# Learned estimates of DFT results for materials that may not exist

[ML-r²SCAN] VSbO5 (C2/c), (010) surface: ionization energy = 8.71 eV
[ML-r²SCAN] rhombohedral AgBi2RhO6(2-1-16) slab (R3): ionization energy = 4.93 eV
[ML-r2SCAN+rVV10] trigonal Mg2SnF6(2-1-11) slab (P-31m): ionization energy = 6.84 eV
[ML-r²SCAN] monoclinic Cs3Nd(PO4)2(11-1) slab (P2_1/m) (remark: 4f levels left out): ionization energy = 4.51 eV
[ML-r2SCAN+rVV10] orthorhombic SrGa2O4(011) slab (Cccm): ionization energy = 6.37 eV
[ML-r²SCAN] tetragonal CuTiPO4(110) slab (P4_122): ionization energy = 4.98 eV
[ML-r²SCAN] AuIn5Te8 (C2), (110) surface: ionization energy = 5.25 eV
[ML-r²SCAN] La6Ti12Al2TeO39 (P21/c), (10-4) surface: ionization energy = 6.72 eV
[ML-r²SCAN] tetragonal ZnAl2ZrN4(001) slab (I-42d): ionization energy = 4.77 eV
[ML-r²SCAN] cubic LiBa4B3N6(100) slab (Im-3m): ionization energy = 2.03 eV
[ML-r²SCAN] tetragonal NdAgTe2(001) slab (P-42_1m) (remark: 4f levels left out): ionization energy = 5.29 eV
[ML-r2SCAN+rVV10] orthorhombic SOBr2(010) slab (Imm2): ionization energy = 6.77 eV